# Values estimated by a neural network for possibly hypothetical materials

When SbTlO3 (space group Ama2) is calculated with ML-r2SCAN shifted to the HSE06 gap+SOC, the onset of direct absorption at 10 per μm is 3.8 eV. When TaGaY$_{2}$O$_{7}$ (space group R3) is calculated with ML-r2SCAN shifted to the HSE06 gap, the onset of direct absorption at 10 per μm is 6.0 eV. When W$_{2}$Sn$_{2}$Fe$_{4}$Ti$_{8}$S$_{12}$O$_{19}$ (space group C2) is calculated with ML-r2SCAN+U shifted to the HSE06 gap, the onset of direct absorption at 10 per μm is 2.1 eV. We ran ML-r2SCAN shifted to the HSE06 gap+SOC on TaCuF$_{8}$ (space group C2/m) and found that its onset of direct absorption at 10 per μm is 3.7 eV. When Ta$_{2}$Ba$_{3}$S$_{8}$ (space group R$\bar{3}$m) is calculated with ML-r2SCAN+rVV10 shifted to the HSE06 gap, the onset of direct absorption at 10 per μm is 3.5 eV. When NiCl$_{2}$·4H$_{2}$O (space group P2$_{1}$/c) is calculated with ML-r2SCAN+U shifted to the HSE06 gap, the onset of direct absorption at 10 per μm is 6.5 eV. We ran ML-r2SCAN shifted to the HSE06 gap on In$_{2}$Ba$_{4}$LiB$_{8}$O$_{18}$Cl$_{3}$ (space group P4$_{2}$nm) and found that its onset of direct absorption at 10 per μm is 6.7 eV. We ran ML-r2SCAN shifted to the HSE06 gap on VNaO$_{3}$ (space group Cmcm) and found that its onset of direct absorption at 10 per μm is 4.8 eV.